These calculated values have been blurred a little, so none is exact

approximate HSE06 run on β-Ga2O3 in C2/m, Si occupying one Ga site with substitutional Cl on the O site as its nearest neighbour (remark: at or just beyond a band edge in HSE06) finished: position of the +2/0 level above the VBM = 4.99 eV
approximate HSE06 run on α-quartz SiO2, Si vacancy paired with the Sn-on-Si substitution at nearest-neighbour distance (remark: Sn_Si–v_Si(-1) can rearrange into a lower defect; Sn_Si–v_Si can rearrange into a lower defect) finished: fixed-charge binding energy (q = -1) = 2.73 eV
approximate HSE06 run on bixbyite In2O3, Zr_In substitution beside a carbon atom occupying an oxygen site (remark: C_O–Zr_In(+7) may not be converged; C_O(+6) may not be converged) finished: stabilization energy of the pair in C_O(+6) + Zr_In(+1) → C_O–Zr_In(+7) = -2.18 eV
approximate HSE06 run on monoclinic ZrO2, C on O's site next to C on O's site (remark: a level of C_O–C_O may be missing) finished: ε(0/-2) referenced to the valence band edge = 4.1 eV
approximate HSE06 run on wurtzite AlN, C_N-Ti_Al complex finished: binding energy for all-neutral constituents = 2.34 eV
approximate HSE06 run on zinc-blende InP in F-43m, Mg_In-N_P complex finished: binding energy (positive if they attract) (Mg_In(-1) + N_P(0) → Mg_In–N_P(-1)) = 0.15 eV
approximate HSE06 run on ferroelectric orthorhombic HfO2, Y_Hf substitutional defect immediately neighbouring La on the Hf sublattice (remark: the host may rearrange around La_Hf–Y_Hf(+1)) finished: +1/0 charge-state transition energy above the VBM = 0.95 eV
approximate r2SCAN run on SiC in F-43m, B_Si–V_Si pair [0], 3C, unpaired electrons: 1 finished: rate-limiting migration barrier (in all three dimensions) = 6.42 eV
approximate HSE06 run on θ-Al2O3, Hf_Al substitutional defect next to F occupying one O site finished: location of ε(-1/-2) above the valence band edge = 5.95 eV
approximate HSE06 run on InGaZnO4 in P2/m, interstitial H atom adjacent to a single Zn vacancy, an ordered alloy (remark: the host may rearrange around v_Zn–H_i(+2); a lower state of v_Zn–H_i(+2) may be missing; the host may rearrange around v_Zn(+1); a lower state of v_Zn(+1) may be missing) finished: stabilization energy of the pair in v_Zn(+1) + H_i(+1) → v_Zn–H_i(+2) = 0.43 eV
approximate HSE06 run on Hf0.5Zr0.5O2 in hafnia's polar orthorhombic form, with Hf and Zr in alternate (001) planes, nearest-neighbor pair of W replacing a Hf atom and Al replacing a Zr atom finished: transition level above valence band (-2/-3) = 5.53 eV
approximate HSE06 run on quartz-type GeO2, N on O's site next to N on O's site finished: binding energy (positive if they attract) (N_O(0) + N_O(0) → N_O–N_O(0)) = 0.91 eV